compound, symmetry, system, theory, result
ordered In0.5Ga0.5FeF6, "P-1, #2", temp. 300 K, ML-r2SCAN+U, isotopically pure lattice thermal conductivity 3.3 W/m·K
V2Co2O7, "C2/c, #15", temperature: 300, ML-DFT-r2SCAN, "isotopically pure average lattice thermal conductivity at room temperature (r2SCAN, BTE) 2.81 W/m·K"
K2NaGaP2, Ibam, -, ML-r2SCAN+rVV10, "isotopically pure average lattice thermal conductivity at room temperature (r2SCAN, BTE) 2.65 W/m·K"
InRbO2, "I4/mcm, #140", temp. 300 K, ML-r2SCAN+rVV10, isotopically pure lattice thermal conductivity 4.5 W/m·K
K4ThCr2Co2O11, Cmcm, temperature: 300, ML-DFT-r2SCAN, "isotopically pure average lattice thermal conductivity at room temperature (r2SCAN, BTE) 2.27 W/m·K"
Cr2FeSe4, "I-4m2, #119", temp. 300 K, ML-DFT-r2SCAN, isotopically pure lattice thermal conductivity 5.2 W/m·K
Ga5Sb3S3, "Pmm2, #25", -, ML-r2SCAN+rVV10, "isotopically pure average lattice thermal conductivity at room temperature (r2SCAN, BTE) 7.0 W/m·K"
ZnTlRbSiTe4, "C2/c, #15", temperature: 300, ML-DFT-r2SCAN, "isotopically pure average lattice thermal conductivity at room temperature (r2SCAN, BTE) 0.244 W/m·K"